Surrogate-model predictions

We ran surrogate HSE06 on the complex formed by a B-for-Si substitution and a Sn-for-Si substitution (B_Si–Sn_Si) in zinc-blende silicon carbide and found that its pairing energy (Fermi energy at the valence band edge, positive if bound) is 0.22 eV.